Approximate values: calculated results with some random noise added.

We consider interstitial Ta diffusion in polar orthorhombic HfO$_2$ (#29, +5 charge state), for which the approximate r2SCAN upper limit of the migration energy within the (0 1 0) plane is 2.59 eV.
The upper limit of the migration energy within the (2 0 $\bar{1}$) plane that approximate r2SCAN assigns to interstitial Br diffusion in θ-Al$_2$O$_3$ (#12, -1 charge state) (remark: In r2SCAN a form with the displaced host atom further from the guest, or the host further rearranged, lies up to 0.5 eV below the lowest compact form) is about 3.90 eV.
For interstitial Ca diffusion in ordered ferroelectric Hf$_{0.5}$Zr$_{0.5}$O$_2$ (#7, +2 charge state) (remark: r2SCAN's barrier changed by +0.34 eV from the smaller supercell to the larger, so it may not be converged in the cell's size), we find the approximate r2SCAN 3D migration energy E$_m$ (upper bound) to be about 2.62 eV.
For the 3D migration energy E$_m$ (upper bound) of Al migration by the vacancy mechanism in Ti (P63/mmc, hcp, on Ti's site, paired with a vacancy of Ti), approximate r2SCAN yields about 0.77 eV.
Using approximate r2SCAN, we find that the 3D migration energy E$_m$ (upper bound) for interstitial Ar diffusion in zircon-type ZrSiO$_4$ (#141, neutral) (remark: In r2SCAN a form with the displaced host atom further from the guest, or the host further rearranged, lies up to 0.2 eV below the lowest compact form) is 2.33 eV.
Approximate r2SCAN predicts the 3D migration energy E$_m$ (upper bound) for interstitial Pt diffusion in orthorhombic YF$_3$ (#62, +2 charge state) to be about 1.81 eV.
The predicted 3D migration energy E$_m$ (upper bound) for interstitial Mg diffusion in monoclinic HfO$_2$ (#14, +2 charge state), using approximate r2SCAN, is 3.1 eV.
Method: approximate r2SCAN; property: upper limit of the migration energy within the (0 1 0) plane; structure: interstitial Ga diffusion in ordered ferroelectric Hf$_{0.5}$Zr$_{0.5}$O$_2$ (#7, +3 charge state); value: about 2.68 eV.
Turning to interstitial B diffusion in hcp Ru (#194), the approximate r2SCAN 3D migration energy E$_m$ (upper bound) amounts to about 1.53 eV.
With approximate r2SCAN, the 3D migration energy E$_m$ (upper bound) for Na migration by the interstitial mechanism in HfO2 (P21/c, monoclinic, charge +1) is 2.7 eV.
Result for interstitial H diffusion in tetragonal SnO (#129, +1 charge state), approximate r2SCAN level, 3D migration energy E$_m$ (upper bound): 0.7 eV.
Method: approximate r2SCAN; property: 3D migration energy E$_m$ (upper bound); structure: interstitial Br diffusion in β-Ga$_2$O$_3$ (#12, +1 charge state); value: about 2.33 eV.
When vacancy-mediated Al diffusion on the Ga sublattice in β-Ga$_2$O$_3$ (#12, -3 charge state) (remark: r2SCAN's barrier changed by -0.31 eV from the smaller supercell to the larger, so it may not be converged in the cell's size) is treated with approximate r2SCAN, the 3D migration energy E$_m$ (upper bound) is 2.79 eV.
For interstitial K diffusion in rhombohedral YOF (#166, +1 charge state), the 3D migration energy E$_m$ (upper bound) at the approximate r2SCAN level of theory is about 3.9 eV.
At the approximate r2SCAN level, the upper limit of the migration energy within the (1 0 0) plane for S migration by the interstitial mechanism in Si2N2O (Cmc21, orthorhombic, charge -2) is about 3.39 eV.
